These calculated values have been blurred a little, so none is exact

When N on O's site next to Ti on Ga's site in beta-Ga2O3 in C2/m is calculated with approximate HSE06 hybrid DFT, the binding energy (positive if they attract) (N_O(+1) + Ti_Ga(+1) → N_O–Ti_Ga(+2)) is -0.13 eV.
We ran approximate HSE06 hybrid DFT on an aluminum–magnesium defect pair (Al_Hf–Mg_Hf) in ferroelectric orthorhombic HfO2 and found that its binding energy (positive if they attract) (Fermi level at the conduction band's bottom) is -0.15 eV.